Surrogate-model predictions

Crystal, Method, Remark, Ideal work of separation (W_sep) [J/m^2]
CsCl-type NdCd(110) grown on cubic Ca3SnO(110), surrogate r2SCAN+rVV10, this method failed a lab check: work of separation, 1.13
monoclinic Ta6S(001) grown on rhombohedral CaPtF6(01-12), surrogate r2SCAN+rVV10, this method failed a lab check: work of separation, 4.35
α-Cr2O3(01-12) grown on hexagonal AlN(11-20), surrogate r2SCAN+rVV10, -, 3.74
F-43m BN(110) on Pm-3m CsBr(110), surrogate r2SCAN+rVV10, -, 0.32